Machine-learning estimates, not calculations

compound & symmetry & system & method & remark & result \\
\hline
3C-SiC & - & B on Si's site next to Bi on Si's site & ML-HSE06 & - & binding energy of the 0 complex 0.69 eV \\
monoclinic HfO2 & P21/c & complex of substitutional Sn on the Hf sublattice and a N_i interstitial & estimated HSE06 & shallow levels aren't counted & ε(-1/-3) referenced to the valence band edge 3.67 eV \\
theta-Al2O3 & - & Ga on the O sublattice and Se substituting for O on neighbouring sites & ML-estimated HSE06 & shallow levels aren't counted & +3/+1 thermodynamic level below the CBM 4.08 eV \\